Surrogate-model predictions

At the ML-r2SCAN level, the Ca interstitial with charge +2 in InGaZnO4 (ordered crystalline) shows a migration barrier of 1.15 eV.
At the surrogate r2SCAN level, migration of interstitial Ru in WSe2 (P63/mmc) (bulk 2H, charge +2) shows a hopping barrier for long-range diffusion of 1.54 eV.
According to ML-HSE06, diffusing H interstitials with charge -1 in InP (zinc-blende) has a migration barrier of 1.12 eV.
At the ML-predicted r2SCAN level, Mn in interstitial configuration, q = +3 in AlN (wurtzite) shows an energy barrier for diffusion (excluding formation) of 2.15 eV.
At the ML-estimated r2SCAN level, the Cr interstitial in the +1 charge state in HfO2 (polar orthorhombic) shows a rate-limiting migration barrier of 2.68 eV.
At the ML-estimated r2SCAN level, Se migration by the vacancy mechanism in La2O3 (P-3m1) (hexagonal, on O's site, paired with a vacancy of O, charge +2) shows a migration barrier of 1.73 eV.
At the ML-predicted r2SCAN level, interstitial arsenic diffusion in GeO2 (P42/mnm) (rutile, charge +3) shows a rate-limiting migration barrier of 1.87 eV.
According to surrogate HSE06, the 0 state of Bi_C + V_C complex in SiC (4H) has a diffusion barrier of 5.34 eV.
According to ML-estimated r2SCAN, W migration by the interstitial mechanism in YOF (R-3m) (rhombohedral, charge +1) has a migration enthalpy of 1.52 eV.
According to ML-r2SCAN, the 0 state of C_O–V_O pair in litharge-type SnO has an activation energy for migration of 1.46 eV.
At the ML-estimated HSE06 level, Nb(B) diffusing via V(B) [+2] in BAs (zinc-blende) shows a migration barrier of 4.03 eV.
According to estimated HSE06, Sn migration by the vacancy mechanism in ZrO2 (P42/nmc) (tetragonal, on Zr's site, paired with a vacancy of Zr, charge -4) has a kinetic barrier to long-range diffusion of 2.98 eV.